Predictions of a model fitted to DFT for real and hypothetical materials (not simulated directly).

ML-r2SCAN run on ZrB2 on an AlN(0001) substrate finished: interface energy = 2.3 J/m²
ML-r2SCAN run on ZrGa2 on a BAs(110) substrate finished: interface energy = 1.1 J/m²
ML-r2SCAN run on Ni3Sn4 on Si(001) finished: interface energy = 0.7 J/m²
ML-r2SCAN run on Y3Ge5 on GaN(000-1) finished: interface energy = 0.7 J/m²
ML-r2SCAN run on MgRh on Si(001) finished: interface energy = -0.8 J/m²
ML-r2SCAN run on Ir2Si on ZnO(10-10) finished: interface energy = 0.9 J/m²
ML-r2SCAN run on CrSi on Si(001), with segregated Ag finished: interface energy = 1.6 J/m²
ML-r2SCAN run on MgY on a Si(111) substrate finished: interface energy = -0.6 J/m²
ML-r2SCAN run on Ta3Sn on an AlAs(001) substrate finished: interface energy = 1.0 J/m²
ML-r2SCAN run on RuAl on a CdS(000-1) substrate finished: interface energy = 0.7 J/m²
ML-r2SCAN run on AuSb2 on an InAs(110) substrate finished: interface energy = 0.6 J/m²
ML-r2SCAN run on Fe3Si on a Si(110) substrate, with Sb segregation finished: interface energy = 1.9 J/m²
ML-r2SCAN run on ErSi on an InGaP2(110) substrate finished: interface energy = -0.5 J/m²
ML-r2SCAN run on PtBi2 on a 6H-SiC(000-1) substrate finished: interface energy = 1.2 J/m²
ML-r2SCAN run on LaZn on a GaN(0001) substrate finished: interface energy = 0.3 J/m²
ML-r2SCAN run on V3Si on GaAs(001) finished: interface energy = 0.9 J/m²
ML-r2SCAN run on TiSi2 on InAlP2(110) finished: interface energy = 1.1 J/m²
ML-r2SCAN run on CuAl2 on an InP(110) substrate finished: interface energy = 0.7 J/m²
ML-r2SCAN run on TiGa3 on a ZnO(10-10) substrate finished: interface energy = 0.1 J/m²
ML-r2SCAN run on HfC on a CdS(0001) substrate finished: interface energy = -0.4 J/m²
ML-r2SCAN run on Pd2B on a Ge(110) substrate finished: interface energy = 0.3 J/m²
ML-r2SCAN run on ScIr on 6H-SiC(0001) finished: interface energy = 1.7 J/m²
ML-r2SCAN run on V3B2 on a β-Ga2O3(010) substrate finished: interface energy = 1.5 J/m²
ML-r2SCAN run on YIr2 on AlP(110) finished: interface energy = 0.6 J/m²